Surrogate-model predictions

{"formula": "Fm-3m ZrN(100) on Fm-3m AgBr(100)", "xc": "ML-predicted r2SCAN+rVV10", "remark": "this method failed a lab check: work of separation", "work of separation [J/m²]": 1.2}
{"formula": "P21/m Nb2Se3(10-1) on I4/mcm W5Si3(101)", "xc": "ML-predicted r2SCAN+rVV10", "work of separation [J/m²]": 1.6}
{"formula": "Fm-3m YP(100) on P21/m ZrSe3(001)", "xc": "ML-predicted r2SCAN+rVV10", "remark": "this method failed a lab check: work of separation", "work of separation [J/m²]": 0.5}
{"formula": "rhombohedral Ni3S2 (10-11)/cubic Cu3Au (100) interface", "xc": "ML-predicted r2SCAN+rVV10", "work of separation [J/m²]": 2.2}
{"formula": "β-K2SO4 (001)/rhombohedral AgScO2 (01-12) interface", "xc": "ML-predicted r2SCAN+rVV10", "work of separation [J/m²]": 0.5}
{"formula": "bcc Nb (110)/perovskite GdScO3 (001) interface", "xc": "ML-predicted r2SCAN+rVV10", "remark": "this method failed a lab check: work of separation", "work of separation [J/m²]": 2.4}
{"formula": "cubic Sr3SnO (110)/bcc Mo (110) interface", "xc": "ML-predicted r2SCAN+rVV10", "work of separation [J/m²]": 1.4}
{"formula": "orthorhombic InS (100)/tetragonal ZnSnP2 (110) interface", "xc": "ML-predicted r2SCAN+rVV10", "work of separation [J/m²]": 0.8}
{"formula": "TaN (10-10) [P-6m2]/tetragonal ZrH2 (101) interface", "xc": "ML-predicted r2SCAN+rVV10", "work of separation [J/m²]": 2.5}
{"formula": "Pt3Sn (111) coating on monoclinic tungsten trioxide-structured WO3 (−101)", "xc": "ML-predicted r2SCAN+rVV10", "remark": "this method failed a lab check: a work of adhesion's change between two substrates", "work of separation [J/m²]": 0.6}
{"formula": "cubic ZrIr3 (100)/pyrite-type RuSe2 (100) interface", "xc": "ML-predicted r2SCAN+rVV10", "remark": "this method failed a lab check: work of separation", "work of separation [J/m²]": 2.7}
{"formula": "In (101) coating on Fe2P-structured Pd2Si (10−11)", "xc": "ML-predicted r2SCAN+rVV10", "remark": "this method has passed no lab check, and failed one on pairs that react", "work of separation [J/m²]": 1.9}